# Learned estimates of DFT results for real and hypothetical materials (not simulated directly)

Task: estimate the ML-r²SCAN result for CoGe in P212121.
Answer: ρ × λ (best axis) 69 ×10⁻¹⁶ Ω m²

Q: What does ML-r²SCAN give for MnPt4Au3 in Pmma?
A: The ρ × λ (best axis) is 11 ×10⁻¹⁶ Ω m².

Q: What does ML-r²SCAN give for tetragonal Mg7TiAlZn11Co5 in P-4m2?
A: The ρ × λ (best axis) is 18 ×10⁻¹⁶ Ω m².

Q: What does ML-r²SCAN give for tetragonal La2Pt4InSn3 in P-4m2?
A: The ρ × λ (best axis) is 12 ×10⁻¹⁶ Ω m².

Q: What does ML-r²SCAN give for In3Mg4Pt4 in Immm?
A: The ρ × λ (best axis) is 13 ×10⁻¹⁶ Ω m².

Q: What does ML-r²SCAN give for rhombohedral Ni14RhGa in R3?
A: The ρ × λ (best axis) is 9 ×10⁻¹⁶ Ω m².

Q: What does ML-r²SCAN give for monoclinic Ba2RhTiO6 in P2_1/c?
A: The ρ × λ (best axis) is 35 ×10⁻¹⁶ Ω m².

Q: What does ML-r²SCAN give for trigonal MgScTa2N4 in P-3m1?
A: The ρ × λ (best axis) is 13 ×10⁻¹⁶ Ω m².